BiAgCl8 (space group P21/m) was studied in ML-r²SCAN+rVV10, where its elastic tensor component C12 equals 9 GPa. Ag1 Al3 As2 Se2 (space group P-4m2, no. 115) was studied in ML-r²SCAN shifted to the HSE06 gap, where its refractive index n (λ = 589 nm) equals 2.9.